Output of a DFT surrogate for real and hypothetical materials (not simulated directly)

Calculations on a CaNb$_{2}$O$_{4}$(010) [Pbcm]/MgGeP$_{2}$(001) [I$\bar{4}$2d] junction with ML-r2SCAN+rVV10 (remark: this method failed a lab check) yield a work of separation of 1.29 J/m2. With ML-r2SCAN+rVV10, we obtain for a KCl(100) [Fm$\bar{3}$m]/ZnAl$_{2}$Se$_{4}$(100) [Fd$\bar{3}$m] junction, lattice match 3 (remark: this method failed a lab check) a work of separation of 0.19 J/m2. Calculations on a Ti$_{2}$AlC(0001) [P6$_{3}$/mmc]/SrF$_{2}$(111) [Fm$\bar{3}$m] junction with ML-r2SCAN+rVV10 (remark: this method failed a lab check) yield a work of separation of 0.97 J/m2. With ML-r2SCAN+rVV10, we obtain for I4/mmm NbPd3(112) on P-6m2 InSe(0001) (remark: this method failed a lab check) a work of separation of 0.99 J/m2. Calculations on a CdO(100) [Fm$\bar{3}$m]/TiO$_{2}$(112) [I4$_{1}$/amd] junction with ML-r2SCAN+rVV10 (remark: this method failed a lab check) yield a work of separation of 0.83 J/m2. With ML-r2SCAN+rVV10, we obtain for a KSmS$_{2}$(10$\bar{1}$4) [R$\bar{3}$m]/Ir(111) [Fm$\bar{3}$m] junction, lattice match 4 (remark: this method failed a lab check) a work of separation of 1.66 J/m2. Calculations on a ZrW$_{2}$(100) [Fd$\bar{3}$m]/SrIn$_{2}$P$_{2}$(0001) [P6$_{3}$/mmc] junction with ML-r2SCAN+rVV10 (remark: this method failed a lab check) yield a work of separation of 3.39 J/m2. With ML-r2SCAN+rVV10, we obtain for a Nb(110) [Im$\bar{3}$m]/ThO$_{2}$(110) [Fm$\bar{3}$m] junction (remark: this method failed a lab check) a work of separation of 1.58 J/m2. Calculations on a PbI$_{2}$(0001) [P6$_{3}$mc] [4H polytype]/SiS$_{2}$(010) [Ibam] junction with ML-r2SCAN+rVV10 (remark: this method failed a lab check) yield a work of separation of 0.12 J/m2. Calculations on a HfN(100) [Fm$\bar{3}$m]/Ge(110) [Fd$\bar{3}$m] junction, lattice match 3 with ML-r2SCAN+rVV10 (remark: this method failed a lab check) yield a work of separation of 1.99 J/m2. Calculations on Fd-3m Si(110) on R-3m Ga6As(10-11) with ML-r2SCAN+rVV10 (remark: this method failed a lab check) yield a work of separation of 2.01 J/m2. Calculations on a DyH$_{2}$(111) [Fm$\bar{3}$m]/CdS(0001)A [P6$_{3}$mc] junction with ML-r2SCAN+rVV10 (remark: this method failed a lab check) yield a work of separation of 1.32 J/m2. With ML-r2SCAN+rVV10, we obtain for a MgGeP$_{2}$(001) [I$\bar{4}$2d]/La$_{2}$O$_{2}$Te(101) [I4/mmm] junction (remark: this method failed a lab check) a work of separation of 0.86 J/m2. With ML-r2SCAN+rVV10, we obtain for a Co$_{2}$MnSi(111) [Fm$\bar{3}$m]/SrMg$_{2}$Bi$_{2}$(0001) [P$\bar{3}$m1] junction (remark: this method failed a lab check) a work of separation of 2.29 J/m2. Calculations on a ZrO$_{2}$(111) [Fm$\bar{3}$m]/FeSn$_{2}$(110) [I4/mcm] junction with ML-r2SCAN+rVV10 (remark: this method failed a lab check) yield a work of separation of 0.79 J/m2. With ML-r2SCAN+rVV10, we obtain for a MoS$_{2}$(0001) [P6$_{3}$/mmc]/SrH$_{2}$(001) [Pnma] junction (remark: this method failed a lab check) a work of separation of 0.37 J/m2. With ML-r2SCAN+rVV10, we obtain for P4/mmm TiAlN2(110) [rock salt (100)] on P6/mmm YCu5(0001) (remark: this method failed a lab check) a work of separation of 2.13 J/m2. With ML-r2SCAN+rVV10, we obtain for an Al$_{2}$O$_{3}$(100) [C2/m]/Zn$_{2}$SnO$_{4}$(001) [Imma] [spinel (100)] junction (remark: this method failed a lab check) a work of separation of 1.48 J/m2. Calculations on Pm-3m Pd3Sn(111) on F-43m HoNiSb(100) with ML-r2SCAN+rVV10 (remark: this method failed a lab check) yield a work of separation of 2.39 J/m2. With ML-r2SCAN+rVV10, we obtain for a CaTi$_{2}$O$_{4}$(010) [Cmcm]/ZrSe$_{2}$(0001) [P$\bar{3}$m1] junction (remark: this method failed a lab check) a work of separation of 1.33 J/m2. Calculations on P63/mmc Hf(10-11) on 4H SiC(11-20) with ML-r2SCAN+rVV10 (remark: this method failed a lab check) yield a work of separation of 4.37 J/m2. Calculations on a RbErO$_{2}$(10$\bar{1}$4) [R$\bar{3}$m]/GdTaO$_{4}$(010) [P2/c] junction with ML-r2SCAN+rVV10 (remark: this method failed a lab check) yield a work of separation of 0.92 J/m2. Calculations on a B(01$\bar{1}$2) [R$\bar{3}$m]/SiO$_{2}$(01$\bar{1}$1) [P3$_{2}$21] junction with ML-r2SCAN+rVV10 (remark: this method failed a lab check) yield a work of separation of 2.87 J/m2. With ML-r2SCAN+rVV10, we obtain for P-3m1 SnS2(0001) on F-43m NiMnSb(110) (remark: this method failed a lab check) a work of separation of 1.12 J/m2. With ML-r2SCAN+rVV10, we obtain for Cmcm AgCuS(110) on R3m InGaZnO4(11-20) (remark: this method failed a lab check) a work of separation of 0.89 J/m2. With ML-r2SCAN+rVV10, we obtain for R-3m Sr3P2O8(01-12) on Cmce P(010) (remark: this method failed a lab check) a work of separation of 0.34 J/m2. With ML-r2SCAN+rVV10, we obtain for R-3m PtCoO2(0001) on P63/mmc Ti2AlC(0001), fit 2 (remark: this method failed a lab check) a work of separation of 6.96 J/m2. Calculations on a Mo$_{2}$GaC(0001) [P6$_{3}$/mmc]/MoTe$_{2}$(0001) [P6$_{3}$/mmc] junction with ML-r2SCAN+rVV10 (remark: this method failed a lab check) yield a work of separation of 1.80 J/m2. Calculations on a CuAlSe$_{2}$(110) [I$\bar{4}$2d]/ZnGeP$_{2}$(110) [I$\bar{4}$2d] junction with ML-r2SCAN+rVV10 (remark: this method failed a lab check) yield a work of separation of 1.58 J/m2. Calculations on I-4 Ni3P(100) on Pn-3m Ag2O(110) with ML-r2SCAN+rVV10 (remark: this method failed a lab check) yield a work of separation of 2.35 J/m2. With ML-r2SCAN+rVV10, we obtain for a HoRh(100) [Pm$\bar{3}$m]/PrOBr(001) [P4/nmm] junction (remark: this method failed a lab check) a work of separation of 0.80 J/m2. With ML-r2SCAN+rVV10, we obtain for a NbN(10$\bar{1}$0) [P$\bar{6}$m2]/Rb$_{2}$PtC$_{2}$(10$\bar{1}$0) [P$\bar{3}$m1] junction (remark: this method failed a lab check) a work of separation of 0.57 J/m2.